amorphous La0.5Si0.5O1.07N0.46 on GaN by ML-r2SCAN with hybrid band edges (remark: a learned potential made the glass; this method failed a lab check) -> conduction-band offset ΔEc (La0.5Si0.5O1.07N0.46 relative to GaN) 2.01 eV
amorphous Al0.6Y0.4O1.5 on GaAs by ML-r2SCAN with hybrid band edges (remark: a learned potential made the glass; this method failed a lab check) -> conduction-band offset ΔEc (Al0.6Y0.4O1.5 relative to GaAs) 2.12 eV
amorphous Si0.3Pb0.7O2 on ML MoS2 by ML-r2SCAN with hybrid band edges (remark: a learned potential made the glass; this method failed a lab check) -> conduction-band offset ΔEc (Pb0.7Si0.3O2 relative to MoS2) 1.23 eV
amorphous SnO on InGaAs2 by ML-r2SCAN with hybrid band edges (remark: a learned potential made the glass; this method failed a lab check) -> conduction-band offset ΔEc (SnO relative to InGaAs2) 1.75 eV
amorphous Ti2Tb2O7 on monolayer WSe2 by ML-r2SCAN with hybrid band edges (remark: a learned potential made the glass; this method failed a lab check; 4f levels left out) -> conduction-band offset ΔEc (Ti2Tb2O7 relative to WSe2) 1.36 eV
amorphous SiO2 on InGaSb2 by ML-r2SCAN with hybrid band edges (remark: a learned potential made the glass; this method failed a lab check) -> conduction-band offset ΔEc (SiO2 relative to InGaSb2) 4.48 eV
amorphous Be0.8Al0.2O1.1 on Ga2AsP by ML-r2SCAN with hybrid band edges (remark: a learned potential made the glass; this method failed a lab check) -> conduction-band offset ΔEc (Be0.8Al0.2O1.1 relative to Ga2AsP) 2.72 eV
amorphous Al0.8Be0.2O1.4 on 4H-SiC by ML-r2SCAN with hybrid band edges (remark: a learned potential made the glass; this method failed a lab check) -> conduction-band offset ΔEc (Al0.8Be0.2O1.4 relative to 4H-SiC) 1.12 eV